{"formula": "Si/GaAs0.8125Sb0.1875 on GaAs(001)", "xc": "ML-HSE06+SOC", "remark": "this method failed a lab check", "barrier height for holes going from Si to GaAs₀.₈₁₂₅Sb₀.₁₈₇₅ [eV]": -0.38}
{"formula": "Ca3AlSb3", "sg": "Pnma", "xc": "ML-r²SCAN", "direction-averaged phonon thermal conductivity of the isotopically pure crystal at 300 K from the Boltzmann transport equation with r2SCAN [W/m-K]": 1.70}
{"formula": "KHf2N3", "sg": "Immm", "case": "neutral N vacancy, N-rich", "xc": "ML-r²SCAN", "energy of formation [eV]": 4.07}
{"formula": "HfCoP", "sg": "No. 189", "case": "V_Hf migration, path: the easiest", "xc": "ML-r2SCAN on a learned potential's paths", "migration energy [eV]": 3.25}
{"formula": "NiScAlO₄", "sg": "No. 91", "xc": "ML-r2SCAN+U", "enthalpy of formation [eV per atom]": -2.95}
{"formula": "C15H14BrNTe4", "sg": "P1", "xc": "ML-r2SCAN+rVV10", "bulk modulus K [GPa]": 11.6}
{"formula": "Mn₄Ni₄Pd₅Au₅", "sg": "No. 71", "xc": "ML-r2SCAN+rVV10", "plasma frequency ωp [eV]": 4.39}
{"formula": "cubic Li₂S(111) on top of hexagonal CuScO₂(112̄0)", "xc": "ML-r2SCAN+rVV10 with HSE06 band edges", "barrier height for holes going from Li₂S to CuScO₂ [eV]": -0.44}
{"formula": "a-Al-Si-Ge-O (cation ratio Al:Si:Ge = 56:40:4)", "xc": "ML-r2SCAN with HSE06's shift", "remark": "a learned potential made the glass; this method failed a lab check", "predicted Tauc gap [eV]": 5.65}
{"formula": "GaInSb2", "sg": "I-42d", "case": "Mg on Ga's site", "xc": "ML-HSE06", "remark": "further charges may be stable", "acceptor ionization energy (0/−) [eV]": 0.02}
{"formula": "Cs₄Ag₂VPS₈", "sg": "No. 4", "xc": "ML-r2SCAN+rVV10", "mean linear CTE at 300 K [ppm/°C]": 26.9}
{"formula": "LaSn5", "sg": "Pmma", "case": "La and Sn on each other's sites, charge: 0", "xc": "ML-r²SCAN", "antisite pair formation energy (nearby sites) [eV]": 1.10}
{"formula": "SnMoB₂", "sg": "No. 13", "xc": "ML-r2SCAN+U+rVV10", "mean linear CTE at 300 K [ppm/°C]": 8.0}
{"formula": "Al2Te5", "sg": "C2/m", "case": "Zn on Te's site, in the growth that favours it most", "xc": "ML-r2SCAN+rVV10 with HSE06 band edges", "remark": "further charges may be stable", "formation energy with the Fermi level at midgap [eV]": 1.73}
{"formula": "MnAl₅O₉", "sg": "No. 2", "xc": "ML-r2SCAN+U", "enthalpy of formation [eV per atom]": -3.14}
{"formula": "trigonal TiS₂(0001) covered by anti-ThCr2Si2-type Gd₂BiO₂(101)", "xc": "ML-r2SCAN+rVV10 with HSE06 band edges", "remark": "this method failed a lab check; 4f levels left out", "electron injection barrier [eV]": 0.30}
{"formula": "SrFe₂(PO₄)₂", "sg": "No. 14", "xc": "ML-r2SCAN+U", "remark": "without LO-TO splitting", "maximum zone-center phonon frequency (no LO-TO splitting) [1/cm]": 1140}
{"formula": "Mo₃Zn₄", "sg": "No. 12", "case": "(001) slab", "xc": "ML-RPBE", "RPBE adsorption energy of O [eV]": 0.34}
{"formula": "a-Hf-B-Si-Ta-O (cation ratio Hf:B:Si:Ta = 44:34:12:10)", "xc": "ML-r2SCAN with HSE06's shift", "remark": "a learned potential made the glass; this method failed a lab check", "predicted Tauc gap [eV]": 5.36}
{"formula": "amorphous SiO2/HfO2 with an oxide layer of 50% Dy and 50% Y", "xc": "ML-r²SCAN", "remark": "a learned potential made the glass; this method failed a lab check; the HfO2 is largely crystalline", "threshold voltage shift [V]": -0.390}
{"formula": "amorphous arsenic-antimony-selenium-sulfur (25 at.% As, 46 at.% Sb, 10 at.% Se and 19 at.% S)", "xc": "ML-r²SCAN", "remark": "a learned potential made the glass", "εs": 29.6}
{"formula": "C2/c SrGeO3(10-1) on P-3m1 BaMg2P2(0001)", "xc": "ML-r2SCAN+rVV10", "remark": "this method failed a lab check", "work per unit area to separate the interface into two free surfaces [J/m2]": 0.80}
{"formula": "Cu₂RuO₅", "sg": "No. 2", "case": "(101̄) slab, from the bulk band edges", "xc": "ML-r²SCAN", "ionization potential (IP) [eV]": 6.29}
{"formula": "Pt₃Bi₂", "sg": "No. 72", "xc": "ML-r²SCAN", "remark": "without LO-TO splitting", "maximum zone-center phonon frequency (no LO-TO splitting) [1/cm]": 173}